Learned estimates of DFT results for materials that may not exist (not calculations).

formula; symmetry; case; functional; remark; result
La₇SiBi₂Te₂; I4/mmm, tetragonal; -; ML-r2SCAN+rVV10; -; shear-wave speed c_s 1.94 km/s
InLu₄N₃; P6₃/mmc, hexagonal; -; ML-r2SCAN meta-GGA; -; total DOS at the Fermi energy 0.202 per eV per atom
Sc₅Cr₃CuAs₄; R3̄m, rhombohedral; -; ML-r2SCAN meta-GGA; -; product of resistivity and electron mean free path along the least favourable axis 80 ×10⁻¹⁶ Ω m²
AuGaS₂; P6₃/m, hexagonal; -; ML-r2SCAN+rVV10 shifted to the HSE06 gap; -; refractive index at 589 nm (E ⊥ c) 2.59
Ba₂LaW₂N₆; I4/mmm, tetragonal; -; ML-r2SCAN meta-GGA; -; imaginary part of the interband dielectric function at 2 eV 2.34
CsZrS₂F; P2₁/m, monoclinic; -; ML-r2SCAN+rVV10; -; E_CB2 − E_CB1 0.26 eV
Er5Mg4In2Pd2Au9; C2/m; -; ML-r2SCAN meta-GGA; -; reflectivity at 550 nm 61.0 %
ScCoCuSi₂Pt₈; P1, triclinic; -; ML-r2SCAN meta-GGA; -; 33 component of the elastic stiffness tensor in Voigt notation 298 GPa
Ca₂P₂S₆; P2₁/c, monoclinic; Br substitutional on S; ML-r2SCAN with HSE06 band edges; further charges may be stable; (+1/0) level's depth below the conduction band minimum 1.98 eV
SrZn3Te4; I-42m; -; ML-r2SCAN+rVV10; -; Young's modulus 29.3 GPa
Ca₂Mn₃Zn₅MoO₁₂; Pbca, orthorhombic; at 300 K; ML-r2SCAN+U; -; frequency below which phonons contribute 90% of κ_L 159 cm⁻¹
ordered Mg₀.₅Zn₀.₅Te; P4̄m2, tetragonal; Sb substitutional on Te; ML-r2SCAN+rVV10, against HSE06's band edges; -; deepest defect transition level, from the nearer of the VBM and CBM 0.90 eV